{"compound": "InLiLa₂S₅", "space_group": "#36", "method": "ML-r²SCAN + spin-orbit coupling", "valence spin splitting coefficient α [eV Å]": 0.0911}
{"compound": "C₄H₄MgN₄O₆", "space_group": "#14", "method": "ML-r²SCAN + spin-orbit coupling", "valence spin splitting coefficient α [eV Å]": 0.0000}
{"compound": "Bi₄BaGe₄O₁₅", "space_group": "#139", "method": "ML-r²SCAN + spin-orbit coupling", "valence spin splitting coefficient α [eV Å]": 0.0000}
{"compound": "ZrNF", "space_group": "#166", "method": "ML-r²SCAN + spin-orbit coupling", "valence spin splitting coefficient α [eV Å]": 0.0000}
{"compound": "Li2Bi2S3Cl2", "space_group": "P-1", "method": "ML-r²SCAN + spin-orbit coupling", "valence spin splitting coefficient α [eV Å]": 0.0000}
{"compound": "AsSeS₅", "space_group": "#2", "method": "ML-r²SCAN + spin-orbit coupling", "valence spin splitting coefficient α [eV Å]": 0.0000}
{"compound": "GaNa₄Cl₅", "space_group": "#139", "method": "ML-r²SCAN + spin-orbit coupling", "valence spin splitting coefficient α [eV Å]": 0.0000}
{"compound": "In₆CaI₈", "space_group": "#148", "method": "ML-r²SCAN + spin-orbit coupling", "valence spin splitting coefficient α [eV Å]": 0.0000}
{"compound": "CdVO3", "space_group": "I-4m2", "method": "ML-r²SCAN + spin-orbit coupling", "valence spin splitting coefficient α [eV Å]": 0.0405}
{"compound": "MnCl₃SBr₃", "space_group": "#26", "method": "ML-r²SCAN + spin-orbit coupling", "valence spin splitting coefficient α [eV Å]": 0.0969}
{"compound": "SnZrO₃", "space_group": "#81", "method": "ML-r²SCAN + spin-orbit coupling", "valence spin splitting coefficient α [eV Å]": 0.0878}
{"compound": "C₆H₁₀P₂I₂Al₂Cu₂", "space_group": "#2", "method": "ML-r²SCAN + spin-orbit coupling", "valence spin splitting coefficient α [eV Å]": 0.0000}
{"compound": "CoInCaO₄", "space_group": "#91", "method": "ML-r²SCAN + spin-orbit coupling", "valence spin splitting coefficient α [eV Å]": 0.0678}
{"compound": "BaBNbO6", "space_group": "P-31c", "method": "ML-r²SCAN + spin-orbit coupling", "valence spin splitting coefficient α [eV Å]": 0.0000}
{"compound": "C₁₆H₁₄Cl₄O₅", "space_group": "#72", "method": "ML-r²SCAN + spin-orbit coupling", "valence spin splitting coefficient α [eV Å]": 0.0000}
{"compound": "K₂SI₈", "space_group": "#12", "method": "ML-r²SCAN + spin-orbit coupling", "valence spin splitting coefficient α [eV Å]": 0.0000}